bilayer PdSe3 by ML-r2SCAN+rVV10 (remark: this method failed a lab check) → work of separation 0.43 J m-2
bilayer MoZnSO6 by ML-r2SCAN+rVV10 (remark: this method failed a lab check) → work of separation 0.45 J m-2
bilayer SrI2 by ML-r2SCAN+rVV10 (remark: this method failed a lab check) → work of separation 0.18 J m-2
bilayer MnCu2Se4 by ML-r2SCAN+rVV10 (remark: this method failed a lab check) → work of separation 0.41 J m-2
bilayer MgCl2 by ML-r2SCAN+rVV10 (remark: this method failed a lab check) → work of separation 0.17 J m-2
bilayer PdAsS by ML-r2SCAN+rVV10 (remark: this method failed a lab check) → work of separation 0.46 J m-2
bilayer PdCl2 by ML-r2SCAN+rVV10 (remark: this method failed a lab check) → work of separation 0.26 J m-2
bilayer TiCl2 by ML-r2SCAN+rVV10 (remark: this method failed a lab check) → work of separation 0.20 J m-2
bilayer ZrTe5 by ML-r2SCAN+rVV10 (remark: this method failed a lab check) → work of separation 0.27 J m-2
bilayer Ni3Si4O10(OH)2 by ML-r2SCAN+rVV10 (remark: this method failed a lab check) → work of separation 0.29 J m-2
bilayer MgPd3Cl2(OH)6 by ML-r2SCAN+rVV10 (remark: this method failed a lab check) → work of separation 0.67 J m-2
bilayer InSI by ML-r2SCAN+rVV10 (remark: this method failed a lab check) → work of separation 0.21 J m-2